All results below come from a machine-learned surrogate that estimates what the named method would give; none is a calculation or measurement. Some random noise has been added.

The value we adopt for the ML-predicted hybrid DFT (HSE06) stepwise interstitial binding energy of a vacant site bordered by one Mg in substitutional positions in diamond cubic silicon (Fd-3m, no. 227) with one Pd atom in an interstitial position attached (remark: all defects neutral) is 2.8 eV.
The value we adopt for the ML-predicted hybrid DFT (HSE06) pair binding energy (neutral pair from neutral constituents, positive means attraction) of the Sc–Y complex (Sc$_{i}$–Y$_{W}$) in 2H-WS$_2$ (P6$_3$/mmc, no. 194) is 1.7 eV.
Checked the ML-predicted hybrid DFT (HSE06) E_b (> 0 is attractive) for neutral pair from neutral constituents for the (N(Ge) + Ti(Ge)) complex in diamond-cubic Ge (Fd-3m, cubic) and got 2.1 eV.
Using ML-predicted DFT (r2SCAN), we find that the relaxed work of separation for a layer of W(110) on a substrate of HfO$_2$(001) (baddeleyite type) with Cl at 4.4 atoms per nm² sandwiched between them (remark: not checked against measurements) is 0.2 J/m2.
